{"formula": "PrPtF7", "sg": "P21/c", "xc": "ML-r2SCAN shifted to the HSE06 gap", "refractive index at long wavelengths": 1.61}
{"formula": "Li2CeCdO4", "sg": "P2/m", "xc": "ML-r2SCAN+U shifted to the HSE06 gap", "refractive index at long wavelengths": 1.99}
{"formula": "Fe3(BO3)F3", "sg": "P63/m", "xc": "ML-r2SCAN+U shifted to the HSE06 gap", "refractive index at long wavelengths": 1.68}
{"formula": "AgPt2S4", "sg": "P2/m", "xc": "ML-r2SCAN shifted to the HSE06 gap", "refractive index at long wavelengths": 3.52}